| formula | space group | case | theory | lattice thermal conductivity κL for 100 nm grains [W/(m·K)] |
|---|---|---|---|---|
| indium nickel platinum oxide In2Ni9Pt7O26 | Ccce, orthorhombic | 300 K | ML-r²SCAN+U | 7.7 |
| indium gallium antimonide InGa4Sb5 | Imm2, orthorhombic | 300 K | ML-r²SCAN+rVV10 | 5.8 |
| Li6Ni13HClO16 | P-1 | at 300 K | ML-r²SCAN+U | 5.3 |
| scandium molybdenum oxide Sc6MoO12 | R-3, rhombohedral | 300 K | ML-DFT (r2SCAN) | 3.28 |
| calcium hafnium palladium oxide CaHf2PdO6 | Pc, monoclinic | 300 K | ML-DFT (r2SCAN) | 3.12 |
| Zn2SnGeAs4 | I-4, tetragonal | 300 K | ML-DFT (r2SCAN) | 6.1 |
| Na3InS3 | P-43m | at 300 K | ML-DFT (r2SCAN) | 0.85 |
| K2GeSe2 | Immm, orthorhombic | 300 K | ML-r²SCAN+rVV10 | 1.10 |
| CuZr2O5 | P212121 | at 300 K | ML-r²SCAN+U | 2.68 |
| CuRhAl2O4 | P-6m2 | at 300 K | ML-DFT (r2SCAN) | 27.8 |
| barium strontium aluminum arsenide Ba2SrAl2As4 | C2/m, monoclinic | 300 K | ML-r²SCAN+rVV10 | 1.88 |
| emplectite (BiCuS2) | - | 300 K | ML-r²SCAN+rVV10 | 1.60 |
| LiSiPO4 | Pnma, orthorhombic | 300 K | ML-r²SCAN+U | 3.36 |
| barium magnesium oxide BaMgO2 | P3121, trigonal | 300 K | ML-DFT (r2SCAN) | 2.50 |
| strontium oxide chloride | P63mc, hexagonal | 300 K | ML-r²SCAN+rVV10 | 0.83 |
| Ag2CdSiS4 | I-42m, tetragonal | 300 K | ML-DFT (r2SCAN) | 0.55 |